Approximate values from a learned model for materials that may not exist (not simulated directly):

Task: estimate the ML-r²SCAN result for Ba₅Na₂N₄ (Cmce, No. 64) (for T = 300 K).
Answer: phonon thermal conductivity of the isotopically pure crystal 0.95 W m-1 K-1

Task: estimate the ML-r²SCAN result for RbSnSb (P3m1, No. 156) (temperature: 300).
Answer: isotope-pure κph at T = 300 K, averaged over directions (BTE, r2SCAN) 2.02 W m-1 K-1

Q: What does ML-r²SCAN give for Au₂HgIn₂S₅ (Cmce, No. 64) (for T = 300 K)?
A: The phonon thermal conductivity of the isotopically pure crystal is 0.88 W m-1 K-1.

Task: estimate the ML-r²SCAN result for Y2O2(O2) (C2/m) (at 300 K).
Answer: phonon thermal conductivity of the isotopically pure crystal 17.4 W m-1 K-1

Q: What does ML-r²SCAN give for WTe₂O₇ (Pmn2₁, No. 31) (temperature: 300)?
A: The isotope-pure κph at T = 300 K, averaged over directions (BTE, r2SCAN) is 1.39 W m-1 K-1.

Task: estimate the ML-r2SCAN+rVV10 result for MnScSe₂Br (Pnma, No. 62) (for T = 300 K).
Answer: phonon thermal conductivity of the isotopically pure crystal 1.52 W m-1 K-1

Task: estimate the ML-r2SCAN+rVV10 result for YSbSe3 (Cc).
Answer: isotope-pure κph at T = 300 K, averaged over directions (BTE, r2SCAN) 1.02 W m-1 K-1

Task: estimate the ML-r²SCAN result for Ca₅SnSi₂O₈I₄ (P1, No. 1) (for T = 300 K).
Answer: phonon thermal conductivity of the isotopically pure crystal 0.73 W m-1 K-1

Task: estimate the ML-r²SCAN result for NiMg₃Se₄ (I4̄2m, No. 121) (temperature: 300).
Answer: isotope-pure κph at T = 300 K, averaged over directions (BTE, r2SCAN) 10.2 W m-1 K-1

Q: What does ML-r²SCAN give for Cs₃NdO₃ (C2/m, No. 12) (for T = 300 K)?
A: The phonon thermal conductivity of the isotopically pure crystal is 0.83 W m-1 K-1.

Q: What does ML-r²SCAN give for Sc₂(CN₂)₃ (C2/m, No. 12) (for T = 300 K)?
A: The phonon thermal conductivity of the isotopically pure crystal is 9.3 W m-1 K-1.

Task: estimate the ML-r²SCAN result for Cs9Nb6V6Bi7O45 (Pmc21) (at 300 K).
Answer: phonon thermal conductivity of the isotopically pure crystal 0.66 W m-1 K-1

Q: What does ML-r2SCAN+rVV10 give for Rh3InS6 (P-1) (temperature: 300)?
A: The isotope-pure κph at T = 300 K, averaged over directions (BTE, r2SCAN) is 8.2 W m-1 K-1.

Q: What does ML-r²SCAN give for CePF (R-3m) (at 300 K)?
A: The phonon thermal conductivity of the isotopically pure crystal is 7.1 W m-1 K-1.

Q: What does ML-r2SCAN+rVV10 give for Li4ScPu3Se8 (R-3m) (at 300 K)?
A: The phonon thermal conductivity of the isotopically pure crystal is 1.94 W m-1 K-1.

Task: estimate the ML-r2SCAN+rVV10 result for RbScSiS₄ (P2₁, No. 4) (for T = 300 K).
Answer: phonon thermal conductivity of the isotopically pure crystal 1.25 W m-1 K-1